Approximate values from a learned model for real and hypothetical materials

Compound & Space group & Case & Method & Remark & Result \\
\hline
Pb–Ag–Se glass (22 at.% Pb, 17 at.% Ag and 61 at.% Se) & - & - & ML-r2SCAN+rVV10 & a learned potential made the glass & per-atom formation energy -0.18 eV/atom \\
SrNb$_2$O$_6$ (010)/InSb (110) interface, coincidence cell 2 & - & - & ML-r2SCAN+rVV10 & this method failed a lab check & work of separation 0.37 J/m2 \\
Gd15BiO24 & R3 & O vacancy & ML-HSE & further charges may be stable & charge-state transition level (+/0) referenced to the VBM 3.02 eV \\
BaScO(BO$_3$) & #62 & (101) facet & ML-r2SCAN+rVV10 & - & ionization potential (IP) 5.02 eV \\
ErCo2Al & P63/mmc & - & ML-r²SCAN & - & rigidity modulus 47.7 GPa \\
CdFePt & #38 & - & ML-r²SCAN & - & formation energy per atom -0.19 eV/atom \\
La8TlInTe6 & P-1 & - & ML-r2SCAN+rVV10 & - & rigidity modulus 27.4 GPa \\
OsBeSi(121) surface & #62 & - & ML-r²SCAN & - & electron work function 4.93 eV \\
As$_2$O$_2$(O$_2$) & #12 & - & ML-DD-r2SCANH with spin-orbit coupling & - & predicted energy band gap 5.44 eV \\
Ni$_{11}$Bi$_3$S$_2$(112) surface & #139 & - & ML-r2SCAN+rVV10 & - & surface energy per unit area 1.03 J/m2 \\
Ba$_5$La & #13 & (Ba_La + La_Ba) defect complex, charge: 0 & ML-r²SCAN & - & formation energy of a close antisite pair -0.01 eV \\
Cs4Y2V6Ag5F48 & P-1 & (001) surface, from the bulk band edges & ML-r2SCAN+rVV10 & - & ionization potential (IP) 7.78 eV \\
SrMn$_3$Nb$_2$Ga$_2$Cu & #11 & - & ML-r²SCAN & - & bulk modulus K 73 GPa \\
Hf$_2$ScGe$_3$Os$_6$ & #65 & (Hf_Os + Os_Hf) defect complex, charge: 0 & ML-r²SCAN & - & formation energy of a close antisite pair 1.80 eV \\
P-4m2 InGaSb2(100) [zincblende (110)] on Immm CsS(101) & - & - & ML-r2SCAN+rVV10 & this method failed a lab check & work of separation 0.36 J/m2 \\
In0.125Ga0.875As0.25Sb0.75/GaAs0.125Sb0.875 on AlSb(001) & - & - & ML-HSE06+SOC & this method failed a lab check & E$_v$(In$_{0.125}$Ga$_{0.875}$As$_{0.25}$Sb$_{0.75}$) - E$_v$(GaAs$_{0.125}$Sb$_{0.875}$) -0.03 eV \\
Y$_6$ReO$_{12}$ & #148 & - & ML-HSE & - & predicted energy band gap 1.72 eV \\
Ba on BAs(001) & - & - & ML-r²SCAN & - & interfacial energy -1.88 J/m2 \\
Pd$_8$ScGe$_2$(51$\bar{1}$) surface & #12 & - & ML-RPBE & - & hydrogen adsorption energy calculated with the RPBE functional -0.36 eV \\
LiOH (001)/Ag$_2$O (110) stack & - & - & ML-r2SCAN+rVV10 with HSE06 band edges & - & E$_v$(LiOH) - E$_v$(Ag$_2$O) -2.57 eV \\
amorphous Sn20In23Se57 & - & - & ML-r²SCAN & a learned potential made the glass & low-frequency dielectric constant 26.5 \\
silicon aluminum strontium oxynitride glass (Si$_{0.48}$Al$_{0.36}$Sr$_{0.16}$O$_{1.492}$N$_{0.112}$) & - & - & an ML model of a learned potential & - & density 2.88 g/cm^3 \\
LaMg$_4$Zn$_3$GaS$_{10}$ & #74 & - & ML-r²SCAN & without LO-TO splitting & maximum zone-center phonon frequency (no LO-TO splitting) 394 cm⁻¹ \\
LaFeO$_3$ (110) covered by Pd$_5$B$_2$ (100) & - & - & ML-r2SCAN+rVV10 with HSE06 band edges & this method failed a lab check & n-type barrier height 1.44 eV \\